| compound | symmetry | method | zero-frequency electronic refractive index |
|---|---|---|---|
| C₁₂H₁₆Cl₂CuGe₄O₂ | P1̄, No. 2 | ML-r2SCAN+rVV10 shifted to the HSE06 gap | 1.85 |
| Mo₃O₄(PO₄)₃ | P1̄, No. 2 | ML-r2SCAN+U shifted to the HSE06 gap | 1.99 |